Surrogate-model predictions

surrogate r²SCAN+rVV10 predicts that Pm-3m VIr3 (100) grown on I-4 Cu2ZnSnS4 (100) (remark: this method failed a lab check: work of separation) has a work of separation (WoS) of 3.23 J m⁻².
surrogate r²SCAN+rVV10 predicts that Cr (110) on an YB2 (10−11) (aluminium diboride structure) substrate (remark: this method has passed no lab check, and failed one on pairs that react) has an interfacial cleavage energy of 3.81 J m⁻².
surrogate r²SCAN+rVV10 gives Au (001) on a LaInO3 (001) (orthorhombic perovskite structure) substrate (remark: this method failed a lab check: a work of adhesion's change between two substrates) an interfacial cleavage energy of 1.2 J m⁻².
surrogate r²SCAN+rVV10 predicts that R-3c LaCuO3 (11-20) grown on Pm-3m ThTe (110) has a work of separation (WoS) of 5.86 J m⁻².
surrogate r²SCAN+rVV10 predicts that Pm-3m VIr3(110) on Fm-3m HgF2(110) (remark: this method failed a lab check: work of separation) has a work of separation (WoS) of 2.98 J m⁻².
surrogate r²SCAN+rVV10 predicts that P63mc InN(0001)A on R-3m RbYS2(0001) has a work of separation (WoS) of 0.28 J m⁻².
surrogate r²SCAN+rVV10 gives Pnma PtSi(100) on Pnma Sb2S3(100) (remark: this method failed a lab check: work of separation) a work of separation (WoS) of 1 J m⁻².
surrogate r²SCAN+rVV10 gives P-3m1 TiTe2 (0001) grown on P4/mbm Hf3Si2 (110) a work of separation (WoS) of 2.41 J m⁻².
surrogate r²SCAN+rVV10 gives Fm-3m Ag (111) grown on R-3m KLaS2 (10-14) (remark: this method failed a lab check: work of separation) a work of separation (WoS) of 0.64 J m⁻².
surrogate r²SCAN+rVV10 predicts that P43212 Y2Ge2O7 (001) grown on P4/nmm AcOBr (001) has a work of separation (WoS) of 0.53 J m⁻².
surrogate r²SCAN+rVV10 predicts that I41md NbAs (001) grown on C2/c BiVO4 (010) (remark: this method failed a lab check: work of separation) has a work of separation (WoS) of 2.32 J m⁻².
surrogate r²SCAN+rVV10 predicts that I41md NbAs (001) grown on P6/mmm MgB2 (10-11) has a work of separation (WoS) of 3.42 J m⁻².
surrogate r²SCAN+rVV10 predicts that Pnma Ru2Si (001) grown on I4/mmm TiGa3 (001) has a work of separation (WoS) of 3.84 J m⁻².
surrogate r²SCAN+rVV10 predicts that Pm-3m PrCd (111) grown on P63/mmc Ti2GaC (0001) has a work of separation (WoS) of 2.75 J m⁻².
surrogate r²SCAN+rVV10 predicts that P42/mnm SnO2(100) on P42/mnm MgSb2O6(001) has a work of separation (WoS) of 1.34 J m⁻².
surrogate r²SCAN+rVV10 predicts that P63/mmc Co (0001) grown on P63/mcm Y5Ge3 (0001) has a work of separation (WoS) of 2.86 J m⁻².
surrogate r²SCAN+rVV10 predicts that Fm-3m Rh (100) grown on I4/mcm Mo2B (101) has a work of separation (WoS) of 5.76 J m⁻².
surrogate r²SCAN+rVV10 predicts that Fm-3m RbCl(100) on Pm-3m Ca3SnO(110) has a work of separation (WoS) of 0.45 J m⁻².
surrogate r²SCAN+rVV10 predicts that TiAl (101) on a SrSnO3 (001) (orthorhombic perovskite structure) substrate (remark: this method failed a lab check: a work of adhesion's change between two substrates) has an interfacial cleavage energy of 3.38 J m⁻².
surrogate r²SCAN+rVV10 gives Fm-3m Cu (110) grown on P-4m2 InGaSb2 (100) [zincblende (110)] (remark: this method failed a lab check: work of separation) a work of separation (WoS) of 2.07 J m⁻².
surrogate r²SCAN+rVV10 predicts that Cmcm YGe (111) grown on P21/m MoTe2 (001) has a work of separation (WoS) of 0.78 J m⁻².
surrogate r²SCAN+rVV10 gives I4/mcm Ir3Si (001) grown on Fd-3m ZrMo2 (100) a work of separation (WoS) of 5.95 J m⁻².
surrogate r²SCAN+rVV10 predicts that C2/m NbTe2 (10-1) grown on Fm-3m Ag (110) has a work of separation (WoS) of 0.77 J m⁻².
surrogate r²SCAN+rVV10 gives Cmcm NiB(010) on P-3m1 Sc2C(10-10) a work of separation (WoS) of 2.32 J m⁻².